MgO₃Ti (space group #161), F in an interstitial position, in the growth environment that most promotes this defect by ML-r²SCAN with HSE06 band edges (remark: further charges may be stable) -> defect formation energy with EF halfway between the VBM and CBM 3.21 eV
Ca solute in Cu at 650 K by ML-r2SCAN -> grain boundary segregation free energy -1.36 eV
Cu₅Te₃ (space group #140), (101) surface plane by ML-r²SCAN+rVV10 -> work function φ 4.86 eV
PtRh₃V₁₂ (space group #47) by ML-r2SCAN -> B0 233 GPa
GeZn (space group #62) by ML-r2SCAN -> electrical resistivity at 300 K 26.2 μΩ-cm
melt-quenched amorphous Al₂O₃-HfO₂-ZrO₂-La₂O₃ (molar ratio 77.5:10.8:9:2.7) by ML-r²SCAN with HSE06's shift (remark: a learned potential made the glass; this method failed a lab check) -> estimated band gap energy by the Tauc method 5.93 eV
Se₈Y₅ (space group #166) by ML-r²SCAN+rVV10 -> modulus of rigidity 14.1 GPa
As₃BaBiO₁₃SnSr (space group #8) by ML-r2SCAN -> estimated VBM–CBM gap 3.63 eV
Ag2CuAsS4 (space group Cm), Ag and Cu on each other's sites, charge: 0 by ML-r2SCAN -> defect formation energy E_form of a closely spaced antisite pair 0.06 eV
Li8Bi2GeO10 (space group C2/m), (101) surface, from the bulk band edges by ML-r2SCAN -> valence band maximum below the vacuum level 4.92 eV
Br₆Cs₂NaSc (space group #70) by ML-HSE06 -> estimated VBM–CBM gap 4.45 eV
amorphous Si85Li8Ti7 oxide by an ML model of a learned potential -> mass density (ρ) 2.23 g/cc